compound; space group; functional; theoretical maximum power conversion efficiency of a 0.5 μm thick solar cell from direct absorption [%]
AgCuHgSiSe4; I-4; ML-r2SCAN+rVV10 shifted to the HSE06 gap; 28.5
orthorhombic MgSrCaP2; #36; ML-r2SCAN+rVV10 shifted to the HSE06 gap; 13.2
orthorhombic Cu2TlKI4; #23; ML-r2SCAN+rVV10 shifted to the HSE06 gap; 1.2
orthorhombic MoMnSr2N4; #59; ML-r2SCAN shifted to the HSE06 gap; 17.8
monoclinic BiH6C6S6N6; #15; ML-r2SCAN+rVV10 shifted to the HSE06 gap; 3.3
SrVCoF7; P21/c; ML-r2SCAN+U shifted to the HSE06 gap; 0.2
K2PtCl4; I4/mmm; ML-r2SCAN+rVV10 shifted to the HSE06 gap; 0.0
orthorhombic Cd6HfEr6Ge2O21; #41; ML-r2SCAN shifted to the HSE06 gap; 0.0
monoclinic AlGa2BiSe6; #15; ML-r2SCAN+rVV10 shifted to the HSE06 gap; 13.3
orthorhombic thulium cobaltite; -; ML-r2SCAN+U shifted to the HSE06 gap; 1.3
triclinic C14H8Mn2MoN12; #2; ML-r2SCAN+rVV10 shifted to the HSE06 gap; 1.9
monoclinic V4RbO8; #12; ML-r2SCAN+U shifted to the HSE06 gap; 27.4
orthorhombic RhLi2O2F; #59; ML-r2SCAN shifted to the HSE06 gap; 2.6
triclinic Sr3Ge2Pt2IBr13; #2; ML-r2SCAN shifted to the HSE06 gap + SOC; 16.8
rhombohedral AuK3Te2; #167; ML-r2SCAN+rVV10 shifted to the HSE06 gap; 1.5
Li2SrGeO4; Pmn21; ML-r2SCAN shifted to the HSE06 gap; 0.0